A fitted model's guesses for materials that may not exist (not simulated directly).

When NaCs2BP2 [P-1] is calculated with ML-HSE06, the estimated energy band gap is 2.52 eV.

When Ce6HoHf2O15 (cerium holmium hafnium oxide) [I4/mcm] is calculated with ML-HSE06 (remark: 4f levels left out), the estimated energy band gap is 0.06 eV.

We ran ML-HSE06 on AlAc2I2Cl7 [Pm] and found that its estimated energy band gap is 4.80 eV.

We ran ML-HSE06 on LaNi3B2 (lanthanum nickel boride) [P6222] and found that its estimated energy band gap is 0.00 eV.

We ran ML-HSE06 on YMg2TaN4 (yttrium magnesium tantalum nitride) [I-42m] and found that its estimated energy band gap is 3.68 eV.

When PbN3Cl [P21/m] is calculated with ML-HSE06, the estimated energy band gap is 3.68 eV.

We ran ML-HSE06 on C10H7N3 [P-1] and found that its estimated energy band gap is 3.17 eV.

When La4BaSi3O13 [P-3] is calculated with ML-HSE06, the estimated energy band gap is 6.49 eV.

We ran ML-HSE06 on CsAtF [I4/mmm] and found that its estimated energy band gap is 2.47 eV.

When Sr3MgTa2O9 (strontium magnesium tantalate) [P-3m1] is calculated with ML-HSE06, the estimated energy band gap is 4.90 eV.

When BaSi4SnSb2O10 [C2/m] is calculated with ML-HSE06, the estimated energy band gap is 2.22 eV.

When Ba2LaNpS6 [P21/c] is calculated with ML-HSE06, the estimated energy band gap is 1.80 eV.